Q: What does ML-DFT-r2SCAN give for MgPdRhNi [F-43m]?
A: The plasma energy ħω_p is 4.83 eV.

Q: What does ML-DFT-r2SCAN give for tetragonal intermetallic Al13FeRu3W3 [I-4m2, No. 119]?
A: The bulk modulus B is 173 GPa.